Learned estimates of DFT results (not calculations)

ML-HSE06 hybrid DFT run on ScSn12Ge3O31Cl (Fmm2, No. 42) finished: estimated electronic band gap = 2.83 eV
ML-r2SCAN meta-GGA run on LiSr2Ag16 (R3m, No. 160), (01-12) slab finished: surface energy = 0.85 J/m^2
ML-r2SCAN meta-GGA run on LiSiBS4 (I-4, No. 82) finished: hole eff. mass = 1.35 m₀
ML-r2SCAN meta-GGA run on Ho2Mg4Zr3Cr3Ge6 (R-3m) (remark: 4f levels left out) finished: estimated electronic band gap = 0.00 eV
ML-r2SCAN with HSE06 band edges run on NbGa3 contact to BAs(110) (remark: this method failed a lab check) finished: n-type Schottky barrier = 1.44 eV
ML-r2SCAN meta-GGA run on CaPd6Ga12 (R-3m) finished: plasma frequency = 3.15 eV
ML-r2SCAN meta-GGA run on Tl2O3 (P21/m), (110) surface finished: surface energy = 0.58 J/m^2
ML-r2SCAN+rVV10 with HSE06 band edges run on cubic VFeSb(110) grown on hexagonal PrBr3(11-20) (remark: 4f levels left out) finished: VBO (VFeSb relative to PrBr3) = 2.79 eV
ML-HSE06 hybrid DFT run on SrCd3As3 (R-3, No. 148) finished: estimated electronic band gap = 0.00 eV
ML-r2SCAN meta-GGA run on Ra3InAlO6 (R3m, No. 160) (remark: without LO-TO splitting) finished: maximum zone-center phonon frequency (no LO-TO splitting) = 698 cm^-1
an ML model of a dielectric-dependent hybrid + spin-orbit coupling run on β-Ga2O3/β-Al1.25Ga0.75O3 on β-Al1.5Ga0.5O3(001) (remark: this method failed a lab check) finished: CBO (β-Al1.25Ga0.75O3 relative to β-Ga2O3) = 1.25 eV
ML-r2SCAN+rVV10 with HSE06 band edges run on RbInGaCu2AgTe5 (P-1, No. 2), Cr at the Ga position (CrGa) (remark: further charges may be stable) finished: (0/-) thermodynamic transition level above the valence band edge = 0.64 eV